Surrogate-model predictions

Calculations on Pm-3m MgPd (110)/P63/mcm Ta5N6 (0001) with estimated r²SCAN+rVV10 yield an interfacial work of separation of 2.67 J/m^2.

With estimated r²SCAN+rVV10, we obtain for P6/mmm HfB2(0001) on P6/mmm YB2(10-11) an interfacial work of separation of 3.51 J/m^2.

Calculations on P4132 Ta3Al2C (110)/Cmcm LaRh (010) with estimated r²SCAN+rVV10 yield an interfacial work of separation of 2.61 J/m^2.

With estimated r²SCAN+rVV10, we obtain for P63/mcm Hf5Si3 (10-10)/Pm-3m KNiF3 (100) (remark: this method failed a lab check: work of separation) an interfacial work of separation of 1.49 J/m^2.

With estimated r²SCAN+rVV10, we obtain for F-43m CuI (110)/Fm-3m Cs2GeF6 (110) an interfacial work of separation of 0.21 J/m^2.

With estimated r²SCAN+rVV10, we obtain for R-3 Mo3Te4 (10-11)/C2/m TaSb2 (20-1) an interfacial work of separation of 0.72 J/m^2.

Calculations on P63/mmc Ta2AlC(0001) on P6322 Ni3N(0001) with estimated r²SCAN+rVV10 yield an interfacial work of separation of 5.82 J/m^2.

Calculations on Pm-3m NdZn(110) on Pmc21 AlGaN2(010) [wurtzite (10-10)] with estimated r²SCAN+rVV10 (remark: this method failed a lab check: work of separation) yield an interfacial work of separation of 2.3 J/m^2.